Estimates for ideal, clean interfaces

We ran ML-estimated r2SCAN+rVV10 on B2 YAg(100) on hexagonal LiPd(10-10) and found that its work of separation is 3.32 J/m^2.

We ran ML-estimated r2SCAN+rVV10 on orthorhombic perovskite NaMgF3(001) on orthorhombic MoO3(100) and found that its work of separation is 0.2 J/m^2.

We ran ML-estimated r2SCAN+rVV10 on hexagonal K3Sb(0001) on tetragonal BaTe2(101) and found that its work of separation is 0.75 J/m^2.

When fcc Cu(110) on fcc Au(100) is calculated with ML-estimated r2SCAN+rVV10, the work of separation is 2.89 J/m^2.

We ran ML-estimated r2SCAN+rVV10 on hcp Tl(0001) on orthorhombic SrSn(001) and found that its work of separation is 0.89 J/m^2.

We ran ML-estimated r2SCAN+rVV10 on fcc Pt(111) on bcc Nb(111) and found that its work of separation is 5.41 J/m^2.

When cubic LaPd3(110) on hexagonal Hf(10-11) is calculated with ML-estimated r2SCAN+rVV10, the work of separation is 3.89 J/m^2.

When α-Ta(110) on tetragonal CuGaSe2(101) is calculated with ML-estimated r2SCAN+rVV10 (remark: this method failed a lab check: work of separation), the work of separation is 2.48 J/m^2.

When tetragonal Mn2Au(001) on bcc Na(100) is calculated with ML-estimated r2SCAN+rVV10, the work of separation is 1.31 J/m^2.

When rutile RuO2(100) on tetragonal Mn3Ga(001) is calculated with ML-estimated r2SCAN+rVV10, the work of separation is 4.06 J/m^2.

We ran ML-estimated r2SCAN+rVV10 on FeB-type ZrGe(010) on trigonal HfTe2(0001) and found that its work of separation is 0.95 J/m^2.

We ran ML-estimated r2SCAN+rVV10 on orthorhombic Cu2SnTe3(010) on cubic InAs(110) (remark: this method failed a lab check: work of separation) and found that its work of separation is 1.02 J/m^2.

We ran ML-estimated r2SCAN+rVV10 on hexagonal PdTe(10-10) on PuBr3-type DyCl3(010) (remark: this method failed a lab check: work of separation) and found that its work of separation is 0.16 J/m^2.

When Fm-3m NdS(100) on P63/mmc TaS2(0001) is calculated with ML-estimated r2SCAN+rVV10, the work of separation is 1.63 J/m^2.

We ran ML-estimated r2SCAN+rVV10 on orthorhombic Ru5Si3(010) on cubic BaO(100) (remark: this method failed a lab check: work of separation) and found that its work of separation is 1.57 J/m^2.

When delafossite PtCoO2(11-20) on tetragonal BaO2(110) is calculated with ML-estimated r2SCAN+rVV10 (remark: this method failed a lab check: work of separation), the work of separation is 1.45 J/m^2.

When cubic ZrRu(110) on matlockite-type PbBrF(001) is calculated with ML-estimated r2SCAN+rVV10 (remark: this method failed a lab check: work of separation), the work of separation is 1.11 J/m^2.

When cubic Laves phase YPt2(110) on rutile RuO2(100) is calculated with ML-estimated r2SCAN+rVV10, the work of separation is 3.04 J/m^2.

When cubic SrMg(110) on CaFe2O4-type SrY2O4(100) is calculated with ML-estimated r2SCAN+rVV10 (remark: this method failed a lab check: work of separation), the work of separation is 1.05 J/m^2.

When CaCu5-type YCo5(0001) on fcc Rh(111) is calculated with ML-estimated r2SCAN+rVV10, the work of separation is 4.42 J/m^2.

We ran ML-estimated r2SCAN+rVV10 on P4/nmm TaMoN(001) on Fd-3m C(111) (remark: this method failed a lab check: work of separation) and found that its work of separation is 3.68 J/m^2.

When P4/nmm SrTiN2(001) on P21/m ZrS3(001) is calculated with ML-estimated r2SCAN+rVV10, the work of separation is 0.61 J/m^2.

We ran ML-estimated r2SCAN+rVV10 on cubic LaPt2(111) on cubic Sc3InN(111) and found that its work of separation is 2.88 J/m^2.

We ran ML-estimated r2SCAN+rVV10 on orthorhombic Ru5Si3(010) on orthorhombic Cs2S3(110) (remark: this method failed a lab check: work of separation) and found that its work of separation is 0.88 J/m^2.